Estimates, from a fitted model

For each compound: ML-estimated band gap [electron volts]; ML-estimated characteristic Debye temperature [K]; ML-estimated total thermal conductivity [W/(m K)]; ML-estimated shear modulus [GPa]
Cs₄FeP₃Se₇ = 1.55, 143, 0.77, 8
R-3 K2ZrAs6O18 = 4.59, 359, 2.95, 27
Zn₀.₉₆Sr₀.₀₄S = 3.55, 330, 7.2, 30
PbBr₀.₃Cl₀.₇F (P4/nmm, No. 129) = 4.43, 170, 0.56, 18
Cs2HgGe2Se6 = 2.08, 135, 0.411, 10
La2.97Nd0.03AsO5Br2 = 4.10, 279, 1.77, 32
TiCuO₃ = 2.52, 451, 4.08, 51
GeSiS₃ = 2.71, 245, 2.61, 14